MoFe2B (Cmcm), (130) surface by ML-BEEF-vdW, on RPBE's structures → adsorption energy of S by BEEF-vdW -2.50 eV
(0001)-oriented Pt3Ir surface (P6_3/mmc, hexagonal) by an ML model of the study of adsorption in HSE06 (starting from r²SCAN's structures) → adsorption energy of H by HSE06 -0.66 eV
Mg6In4OS (Cm), (001) surface by ML-r²SCAN → adsorption energy of O by r2SCAN -1.09 eV
MnPdSn2 (P21/m), (11-3) surface by ML-r²SCAN → adsorption energy of F by r2SCAN -0.97 eV
Ca6TiO8 (Fm-3m), (211) surface by an ML model of the study of adsorption in HSE06+D4 (starting from r²SCAN's structures) → adsorption energy of NH3 by HSE06+D4 -1.47 eV
(001)-oriented Zr2Ga2O7 surface (P4_12_12, tetragonal) by an ML model of the study of adsorption in HSE06 (starting from r²SCAN's structures) → adsorption energy of N by HSE06 2.71 eV
(110)-oriented La3RhGa3 surface (C2/m, monoclinic) by ML-RPBE → adsorption energy of CH3 by RPBE 0.45 eV
Rh7U4S4 (C2/m), (001) surface by ML-BEEF-vdW, on RPBE's structures → adsorption energy of H by BEEF-vdW -0.20 eV
Ti3Al2Ge3N10 (P21), (012) surface by an ML model of the study of adsorption in HSE06+D4 (starting from r²SCAN's structures) → adsorption energy of H by HSE06+D4 -1.38 eV
(100)-oriented TmMoO4Cl surface (C2/m, monoclinic) by an ML model of the study of adsorption in HSE06+D4 (starting from r²SCAN's structures) → adsorption energy of H2O by HSE06+D4 -1.09 eV
(31-1)-oriented CaCuGe3 surface (C2/m, monoclinic) by an ML model of the study of adsorption in HSE06+D4 (starting from r²SCAN's structures) → adsorption energy of OH by HSE06+D4 -1.01 eV
Y4Ga2N (I4/mmm), (001) surface by ML-RPBE → adsorption energy of CO by RPBE -1.18 eV
MgAg4Sb2 (R-3m), (0001) surface by ML-RPBE → adsorption energy of O by RPBE 1.33 eV
(311)-oriented Zr2TiO6 surface (Pbcn, orthorhombic) by ML-RPBE → adsorption energy of H by RPBE 0.41 eV
(001)-oriented CaLaMg surface (P4/nmm, tetragonal) by ML-BEEF-vdW, on RPBE's structures → adsorption energy of H by BEEF-vdW -0.57 eV
(130)-oriented Y7In3N2 surface (Cmmm, orthorhombic) by ML-r²SCAN → adsorption energy of OH by r2SCAN -2.80 eV